Values estimated by a neural network for materials that may not exist

We ran ML-r2SCAN on V2Pd9Zn (P4/mmm) and found that its plasma frequency is 3.0 eV.